Machine-learning estimates, not calculations

surrogate r2SCAN+rVV10 predicts that the tetragonal Cu2HgSiTe4(001)/cubic ScPtSb(100) interface has a work of separation W_sep of 1.19 J/m^2. surrogate r2SCAN+rVV10 gives the trigonal Ti3O(10-10)/hexagonal AuSn(10-10) interface a work of separation W_sep of 2.84 J/m^2. surrogate r2SCAN+rVV10 predicts that the orthorhombic Na2PtO2(001)/hexagonal ZnS(10-10) interface has a work of separation W_sep of 0.54 J/m^2. surrogate r2SCAN+rVV10 predicts that the fcc Pb(111)/rhombohedral CaMgC2O6(10-14) interface (remark: this method failed a lab check: work of separation) has a work of separation W_sep of 0.32 J/m^2. surrogate r2SCAN+rVV10 predicts that I-42d CuGaS2(110) on F-43m AlSb(110) has a work of separation W_sep of 0.6 J/m^2. surrogate r2SCAN+rVV10 predicts that Fm-3m Pd(110) on P6/mmm VB2(10-12) has a work of separation W_sep of 4.42 J/m^2. surrogate r2SCAN+rVV10 gives the hexagonal LaZn5(10-10)/cubic ZnSe(100) interface (remark: this method failed a lab check: work of separation) a work of separation W_sep of 1.62 J/m^2. surrogate r2SCAN+rVV10 predicts that the fluorite-type NiSi2(111)/tetragonal TaP(101) interface has a work of separation W_sep of 2.41 J/m^2. surrogate r2SCAN+rVV10 gives the hexagonal LaCu2(0001)/rock-salt PaN(111) interface a work of separation W_sep of 3.15 J/m^2. surrogate r2SCAN+rVV10 predicts that the tetragonal NdOBr(001)/orthorhombic PbBr2(001) interface has a work of separation W_sep of 0.25 J/m^2. surrogate r2SCAN+rVV10 gives Fm-3m NdSe(100) on F-43m ZnSe(100) (remark: this method failed a lab check: work of separation) a work of separation W_sep of 0.94 J/m^2. surrogate r2SCAN+rVV10 predicts that the trigonal PtSe2(0001)/tetragonal Nb4O5(201) interface has a work of separation W_sep of 1.17 J/m^2. surrogate r2SCAN+rVV10 gives the B20 PdGa(100)/fcc Ag(111) interface a work of separation W_sep of 2.03 J/m^2. surrogate r2SCAN+rVV10 gives Fm-3m TbAs(100) on P4/mmm BaNb4O6(001) a work of separation W_sep of 1.8 J/m^2. surrogate r2SCAN+rVV10 gives the CsCl-type TbZn(111)/fcc Th(100) interface a work of separation W_sep of 2.27 J/m^2. surrogate r2SCAN+rVV10 predicts that the orthorhombic LaScO3(001)/ilmenite-type CaSnO3(10-14) interface has a work of separation W_sep of 2.2 J/m^2. surrogate r2SCAN+rVV10 gives the hcp Er(0001)/tetragonal InGaSb2(100) [zincblende (110)] interface (remark: this method failed a lab check: work of separation) a work of separation W_sep of 2.19 J/m^2. surrogate r2SCAN+rVV10 gives the hexagonal V2AlC(0001)/rhombohedral LaCuO2(01-12) interface (remark: this method failed a lab check: work of separation) a work of separation W_sep of 2.72 J/m^2. surrogate r2SCAN+rVV10 predicts that the cubic ThN(100)/trigonal SrMg2N2(10-11) interface (remark: this method failed a lab check: work of separation) has a work of separation W_sep of 1.5 J/m^2. surrogate r2SCAN+rVV10 gives the cubic K2SiF6(111)/cubic Li3Sb(111) interface a work of separation W_sep of 0.38 J/m^2. surrogate r2SCAN+rVV10 predicts that Fm-3m Pb(100) on Pnma YScO3(100) (remark: this method failed a lab check: work of separation) has a work of separation W_sep of 0.6 J/m^2. surrogate r2SCAN+rVV10 gives the tetragonal V8N(110)/half-Heusler VFeSb(110) interface (remark: this method failed a lab check: work of separation) a work of separation W_sep of 3.73 J/m^2. surrogate r2SCAN+rVV10 gives the β-KBiS2(10-14)/rhombohedral AlF3(10-14) interface a work of separation W_sep of 0.51 J/m^2. surrogate r2SCAN+rVV10 predicts that the cubic CdSe(110)/cubic InAs(110) interface has a work of separation W_sep of 1.14 J/m^2.